At the ML-DFT-LDA level, TiPd$_2$Cu [P4/mmm, No. 123] shows a modulus of rigidity of 72 GPa.
At the ML-r²SCAN level, Mg$_3$InGa [Cmcm, No. 63] shows a bulk modulus of 47.0 GPa.
At the ML model of a learned potential level, amorphous GaAsSeS (atomic ratio Ga:As:Se:S = 10:5:72:13) shows a mass density (ρ) of 3.97 g/cm³.
At the ML-r2SCAN+rVV10 level, a NiAs (10-11) [P6$_3$/mmc]/TaN (100) [Fm-3m] stack (remark: this method failed a lab check) shows a separation work of 2.22 J/m^2.
At the ML-r2SCAN+rVV10 with HSE06 band edges level, I4/mcm CuAl2(101) on Cm InGa3N4(010) [wurtzite (11-20)] (remark: this method failed a lab check) shows an electron barrier height of 0.21 eV.
At the ML-r2SCAN+rVV10 with HSE06 band edges level, the Ca vacancy ($\mathrm{V_{Ca}}$) in Ca$_2$GaGeP [P1, No. 1] (Δμ at the growth limit of lowest defect ΔH$_f$) (remark: further charges may be stable) shows a defect formation enthalpy with the Fermi energy at midgap of 2.02 eV.
According to ML-r²SCAN, Y3Ga3Si [Imm2] has a heat of formation of -0.78 eV per atom.
According to ML-r2SCAN with HSE06 band edges, Al replacing Si ($\mathrm{Al_{Si}}$) in MgSiO$_3$ [C2/c, No. 15] (remark: further charges may be stable) has an acceptor ionization energy (0/−) of 1.67 eV.
According to ML-r2SCAN+rVV10, amorphous Ta–Ba–P–O (13.3 at.% Ta, 13 at.% Ba, 7.8 at.% P and 65.9 at.% O) (remark: a learned potential made the glass) has a ΔE$_{form}$ of -3.09 eV per atom.
At the ML-r²SCAN level, ScMnZn [Pnma, No. 62] shows a heat of formation of -0.25 eV per atom.
At the ML-r2SCAN+rVV10 with HSE06 band edges level, Cmcm TlI(001) on Pm-3m SrTiO3(110) shows a VBO (TlI − SrTiO$_3$) of 1.46 eV.
At the ML-r²SCAN level, amorphous Ta–Al–Ge–O (13.8 at.% Ta, 11.2 at.% Al, 7.9 at.% Ge and 67.1 at.% O) (remark: a learned potential made the glass) shows an energy of formation per atom of -2.80 eV per atom.